Estimates, from a fitted model

Columns: ML-estimated bulk modulus K [GPa]; ML-estimated Vickers hardness H_V [HV]; ML-estimated formation enthalpy [eV/atom]; ML-estimated coefficient of thermal conductivity [W/mK]; ML-estimated polycrystalline shear modulus [gigapascals]
Ni<sub>3</sub>Cu<sub>3</sub>Sb<sub>5</sub>: 100 408 -0.18 32.1 41.1
Mg<sub>2.58</sub>Fe<sub>0.42</sub>O<sub>4</sub>: 153 1102 -2.6 8.2 89
K<sub>5</sub>Cl<sub>7</sub> (Cc, No. 9): 14.1 35.1 -1.9 1.12 6.0
Sc<sub>11.2</sub>Co<sub>1.8</sub>: 65 184 -0.18 4.03 30.7
Bi<sub>2</sub>V<sub>3</sub>: 63 276 -0.06 3.17 33.5
CsEuFe<sub>4</sub>P<sub>4</sub>: 58 625 -0.74 3.43 46.3
Zn0.81Fe0.19Se: 59 196 -0.76 3.71 25.4
BaI<sub>2</sub>O<sub>2</sub> (P-3m1, No. 164): 30.6 194 -1.7 0.94 13.0
P<sub>0.78</sub>Sb<sub>0.22</sub>Cr: 119 877 -0.46 5.7 88
Ge<sub>22</sub>Pd (Fd-3m, No. 227): 72 609 -0.01 17.7 38.1
Cr<sub>3</sub>Y<sub>4</sub>Se<sub>3</sub>S<sub>12</sub>: 57 349 -1.4 2.20 26.7
NiZr<sub>2</sub>Na: 55 334 -0.17 16.0 22.0
SbSe: 39.8 109 -0.23 1.03 18.5
B1.9Fe0.1Mn2O7: 95 1167 -2.2 8.9 62
GaNa<sub>4</sub>SbO<sub>6</sub>: 88 396 -2.0 2.86 50.0
CsAgPd3: 76 252 -0.11 30.8 28.5
Ru<sub>2</sub>B: 322 1132 -0.15 18.9 120
Yb4Gd2S9: 77 293 -2.2 1.46 35.4
P4H4NClO6: 18.0 202 -1.4 1.92 10.9
CuBi<sub>2</sub>Te<sub>4</sub> (I-4, No. 82): 32.2 110 -0.20 0.84 14.5
Sc2Si0.16Mn1.84O7: 222 1352 -2.9 4.43 110
BaAsH5O6: 34.2 162 -1.6 1.20 16.2
Co<sub>2</sub>Ho<sub>2</sub>Ca<sub>4</sub>P<sub>2</sub>O<sub>15</sub>: 125 754 -3.0 2.18 57
Si<sub>4</sub>Pt<sub>2</sub>O: 167 1044 -0.78 11.9 64